Estimates from a network trained on simulations (not simulated directly).

When monoclinic AgCrSc2S5 (P21/m) is calculated with ML-DFT (r2SCAN), the band gap E_g neglecting spin-orbit coupling (r2SCAN) is 1.2 eV.

When monoclinic GaAsSe4 (C2/c) is calculated with ML-DFT (r2SCAN), the band gap E_g neglecting spin-orbit coupling (r2SCAN) is 0.9 eV.

When monoclinic ordered GaSb0.25As0.25P0.5 (Pc) is calculated with ML-DFT (r2SCAN), the band gap E_g neglecting spin-orbit coupling (r2SCAN) is 1.1 eV.

When tetragonal ReFrF8 (P4/nmm) is calculated with ML-DFT (r2SCAN), the band gap E_g neglecting spin-orbit coupling (r2SCAN) is 2.3 eV.